Estimates, from a fitted model

Columns: ML-estimated melting point [K]; ML-estimated volume per atom [Å³]; ML-estimated formation enthalpy per atom [eV/atom]
Ti3SnSi2 1825 16.5 -0.67
Ca2PtN2 1642 16.2 -0.82
Rb3PrBr6 975 40 -2.12
EuBr3 879 30 -2.03
Gd6PdRu2 1182 25 -0.41
Ca3Dy2Si3S12 1436 22 -1.73
Au6Ir7Ga16 1147 15.7 -0.36
CuBi(HfS3)2 1408 22 -1.17